ML estimates for materials that may not exist.

Calculations on Co₂FeGaGe₂ in No. 65 with ML-r2SCAN yield a reflectance (λ = 633 nm) of 47.8 %.
Calculations on Gd₆Si₂Te₃Se in No. 12 with ML-r2SCAN+rVV10 yield a Poisson ratio (ν) of 0.240.
With ML-r2SCAN, we obtain for BaSc2TeSe2S in Cmcm (at 300 K) a κ_lat (grain size 100 nm) of 1.78 W m-1 K-1.
With ML-r2SCAN shifted to the HSE06 gap, we obtain for KH2Pb2Br2F5 in Amm2 a 589 nm absorption coefficient due to k-conserving transitions of 0.0 per μm.